Neural-network predictions for known or invented materials

formula & space group & method & remark & top optical phonon [cm-1] \\
\hline
RbSi2As7O6 & #2 & ML-DFT (r2SCAN) & without LO-TO splitting & 960 \\